Machine-learning estimates, not calculations

- rutile SnO2 [P42/mnm], cobalt atom at an interstitial site beside sulfur on the oxygen site: ML-HSE06 (remark: shallow levels aren't counted) +2/+1 level relative to the VBM 2.14 eV
- α-Al2O3, Be at an interstitial site with one La atom in place of a host Al atom as its nearest neighbour: ML-estimated HSE06 (remark: shallow levels aren't counted) -1/-2 ionization level above the VBM 8.1 eV
- cubic diamond (carbon), pair made of a substitutional Ga atom and a vanadium interstitial defect: ML-estimated HSE06 hybrid DFT (remark: shallow levels aren't counted) transition level ε(-/0) measured from the VBM 4.65 eV
- m-HfO2, Al substituting for Hf next to an O interstitial: ML-HSE06 (remark: shallow levels aren't counted) 0/-1 level relative to the VBM 1.48 eV
- hexagonal La2O3, substitutional Y on the La site in the first coordination shell of one Sc atom in place of a host La atom: estimated HSE06 (remark: shallow levels aren't counted) transition level for +1/0 relative to the VBM 0.58 eV
- beta-Ga2O3 [C2/m], molybdenum at a gallium site paired with a Ga_i interstitial: ML-estimated HSE06 (remark: shallow levels aren't counted) energy of the +2/+1 transition above the valence band top 3.64 eV
- monoclinic ZrO2, P at a site normally held by O and a single Li interstitial on neighbouring sites: surrogate HSE06 (remark: shallow levels aren't counted) +8/+6 level, VBM-referenced 1.24 eV
- 4H-SiC [P63mc], Te on Si's site next to interstitial Li: ML-estimated HSE06 (remark: shallow levels aren't counted) position of the 0/-1 level above the VBM 3.05 eV
- bixbyite In2O3, Cu interstitial next to interstitial F: ML-predicted HSE06 (remark: shallow levels aren't counted) thermodynamic +1/0 level above the valence band 1.79 eV
- rutile TiO2, substitutional C on the Ti sublattice paired with Fe on the Ti site: surrogate HSE06 (remark: shallow levels aren't counted) transition level above valence band (+1/0) 0.74 eV
- MgO [Fm-3m], nearest-neighbour configuration of the Cu_i defect and an extra Li atom between lattice sites: ML-estimated HSE06 (remark: shallow levels aren't counted) (+3/+2) level measured from the valence band maximum 1.99 eV
- wurtzite AlN, complex of substitutional Zr on the Al site and Sc substituting for Al at nearest-neighbour separation: estimated HSE06 (remark: shallow levels aren't counted) thermodynamic charge transition level (0/-1) from the valence band 5.01 eV
- zinc-blende InP [F-43m], complex of the Mn_In substitutional defect and the Mg-on-In substitution at nearest-neighbour separation: ML-predicted HSE06 (remark: shallow levels aren't counted) -1/-2 charge-state transition energy above the VBM 0.82 eV
- alpha-BeO, Li on Be's site next to Ti on Be's site: estimated HSE06 (remark: shallow levels aren't counted) +1/0 charge-state transition energy above the VBM 4.6 eV
- fluorite CaF2, complex of one As atom in place of a host F atom and Sr substituting for Ca at nearest-neighbour separation: surrogate HSE06 (remark: shallow levels aren't counted) location of ε(-1/-2) above the valence band edge 5.91 eV
- 2H-MoS2 [P63/mmc], K in place of one Mo atom next to a Ni atom at an interstitial site: ML-estimated HSE06 (remark: shallow levels aren't counted) transition level above valence band (0/-1) 0.4 eV
- α-quartz SiO2, one Sn atom in place of a host Si atom and I occupying one O site side by side: ML-predicted HSE06 (remark: shallow levels aren't counted) transition level above valence band (+1/0) 4.63 eV
- Hf0.5Zr0.5O2 in hafnia's polar orthorhombic form, with Hf and Zr in alternate (001) planes, P-on-Hf substitution as a nearest neighbour of Sr on the Hf sublattice: ML-predicted HSE06 (remark: shallow levels aren't counted) transition level above valence band (+1/-1) 1.31 eV
- diamond-cubic Ge [Fd-3m], As on Ge's site next to interstitial Na: surrogate HSE06 (remark: shallow levels aren't counted) +2/0 level, VBM-referenced 0.54 eV
- silicon, interstitial Co next to interstitial H: ML-predicted HSE06 (remark: shallow levels aren't counted) transition level above valence band (+2/0) 0.06 eV
- zinc-blende ZnS, nearest-neighbor pair of a Ni interstitial and substitutional Ta on the Zn sublattice: surrogate HSE06 (remark: shallow levels aren't counted) transition level above valence band (+2/+1) 0.89 eV
- bulk hexagonal BN, substitutional P on the B sublattice next to an extra, interstitial H atom: estimated HSE06 (remark: shallow levels aren't counted) energy of the +3/+1 transition above the valence band top 0.03 eV
- zinc-blende GaAs [F-43m], Li interstitial with substitutional Ge on the Ga site as its nearest neighbour: ML-predicted HSE06 (remark: shallow levels aren't counted) ε(+2/0) above the valence band maximum 1.21 eV
- crystalline InGaZnO4, with Ga and Zn ordered in rows, P at a site normally held by Zn next to Zr at a site normally held by In: ML-predicted HSE06 (remark: shallow levels aren't counted) +4/+2 charge-state transition energy above the VBM 2.06 eV
- wurtzite GaN, C substituting for Ga directly beside the Ag-on-Ga substitution: ML-predicted HSE06 (remark: shallow levels aren't counted) transition level above valence band (+2/+1) 0.08 eV
- 2H-WS2 [P63/mmc], one P atom in place of a host W atom in the first coordination shell of substitutional Nb on the W site: surrogate HSE06 (remark: shallow levels aren't counted) transition level above valence band (-1/-2) 0.71 eV
- tetragonal SrTiO3 [I4/mcm], W atom occupying a Sr site next to a vacancy on the O site: ML-HSE06 (remark: shallow levels aren't counted) +4/+3 thermodynamic level (from VBM) 2.93 eV
- rhombohedral LaAlO3, complex of P substituting for La and the W_La substitutional defect at nearest-neighbour separation: ML-predicted HSE06 (remark: shallow levels aren't counted) location of ε(-1/-2) above the valence band edge 4.36 eV